Within ML-r2SCAN with HSE06 band edges, an indium dopant on a bismuth site in CuBi2SbO6 in P21/c (growth conditions giving the lowest defect formation energy) (remark: further charges may be stable) is found to have a midgap formation energy of 1.0 eV. Within an ML model of the study of a defect (r2SCAN, against HSE06's band edges), the hydrogen interstitial in RhSiAsS in Pmn21 (remark: further charges may be stable) is found to have a defect formation energy at mid-gap under the most favorable growth conditions of 1.5 eV. A gallium dopant on a hafnium site in HfBaN2 in P4/nmm (growth conditions giving the lowest defect formation energy) was studied in ML-r2SCAN with HSE06 band edges (remark: further charges may be stable), where its midgap formation energy equals 2.0 eV. An antimony dopant on a tin site in magnesium metastannate in R3c (growth conditions giving the lowest defect formation energy) was studied in ML-r2SCAN with HSE06 band edges (remark: further charges may be stable), where its midgap formation energy equals -1.3 eV. Within ML-r2SCAN+rVV10 with HSE06 band edges, a manganese dopant on a molybdenum site in molybdenum(IV) telluride in R3m (growth conditions giving the lowest defect formation energy) (remark: further charges may be stable) is found to have a midgap formation energy of 1.2 eV. P on S's site in AgGePS in R3m (in the growth that favours it most) was studied in ML-r2SCAN with HSE06 band edges (remark: further charges may be stable), where its midgap formation energy equals 0.9 eV. A lithium antisite on the phosphorus site in Cu2Cd2LiPS8 in P2 (growth conditions giving the lowest defect formation energy) was studied in ML-r2SCAN with HSE06 band edges (remark: further charges may be stable), where its midgap formation energy equals 1.6 eV. Er on Ca's site in Ca2Sn in Pnma (in the growth that favours it most) was studied in ML-r2SCAN with HSE06 band edges (remark: further charges may be stable), where its midgap formation energy equals 0.1 eV. A manganese dopant on a titanium site in orthorhombic TiLa2O5 (growth conditions giving the lowest defect formation energy) was studied in ML-r2SCAN with HSE06 band edges (remark: further charges may be stable), where its midgap formation energy equals 0.4 eV. Within ML-r2SCAN with HSE06 band edges, a ruthenium antisite on the cesium site in cesium ruthenate(VI) in Pnma (growth conditions giving the lowest defect formation energy) (remark: further charges may be stable) is found to have a midgap formation energy of 3.3 eV. The oxygen vacancy in MoAu2PtO6 in P21/m (growth conditions giving the lowest defect formation energy) was studied in ML-r2SCAN with HSE06 band edges (remark: further charges may be stable), where its midgap formation energy equals 1.9 eV. A tungsten dopant on a tantalum site in Ac2TaCsO6 in Pmn21 (growth conditions giving the lowest defect formation energy) was studied in ML-r2SCAN with HSE06 band edges (remark: further charges may be stable), where its midgap formation energy equals -0.4 eV.